A fitted model's guesses for materials that may not exist:

amorphous Zr31.5Zn2.7O65.8; ML-r²SCAN (remark: a learned potential made the glass); dielectric constant κ (static) 23.8